crystal & space group & functional & remark & highest zone-center phonon [cm-1] \\
\hline
Ba10Sr3Mg2Cr5N20 & P21, #4 & ML-r2SCAN & without LO-TO splitting & 909 \\